Estimated by a model fitted to DFT

zinc-blende BAs, Hf at a site normally held by B directly beside Si substituting for B by ML-predicted HSE06 (remark: shallow levels aren't counted) => transition level below conduction band (+2/+1) 0.14 eV
silicon, silicon interstitial beside an extra, interstitial manganese atom by surrogate HSE06 (remark: shallow levels aren't counted) => transition level below conduction band (+1/0) 0.23 eV
wurtzite AlN (P63mc), substitutional As on the Al sublattice paired with Sc replacing an Al atom by ML-HSE06 (remark: shallow levels aren't counted) => transition level below conduction band (+1/0) 2.53 eV
α-quartz SiO2 (P3221), nearest-neighbor pair of a sodium interstitial and an arsenic atom occupying a silicon site by ML-estimated HSE06 (remark: shallow levels aren't counted) => transition level below conduction band (0/-2) 0.59 eV
germanium, interstitial Fe and the Br_Ge substitutional defect on neighbouring sites by surrogate HSE06 (remark: shallow levels aren't counted) => transition level below conduction band (+2/+1) 0.55 eV